Rough figures, taken from calculations and perturbed at random

## Si2N2O (disilicon dinitride oxide) (Cmc21), silicon–nitrogen divacancy
approximate HSE06 results
remark: v_N–v_Si(-2) can rearrange into a lower defect; v_N–v_Si(-3) can rearrange into a lower defect; v_N–v_Si(-3) may not be converged; v_N–v_Si can rearrange into a lower defect
(2-/3-) triple acceptor level below the conduction band: 2.8 eV

## monoclinic zirconia (P21/c), complex of a fluorine interstitial and silicon incorporated on the zirconium sublattice
approximate HSE06 results
remark: the host may rearrange around Si_Zr–F_i(0); Si_Zr–F_i can rearrange into a lower defect
(0/-) acceptor level below the conduction band: 3.8 eV

## β-gallium oxide (C2/m), complex of sulfur incorporated on the oxygen sublattice and lithium incorporated on the gallium sublattice
approximate HSE06 results
(0/2-) transition level below the conduction band: 1.68 eV

## ordered Hf0.5Zr0.5O2 (Pc), complex of tungsten incorporated on the hafnium sublattice and lanthanum incorporated on the zirconium sublattice, an ordered alloy
approximate HSE06 results
(2+/+) double donor level below the conduction band: 4.72 eV

## Si (silicon), complex of an iron interstitial and gold on a lattice site
approximate HSE06 results
(+/0) donor level below the conduction band: 0.54 eV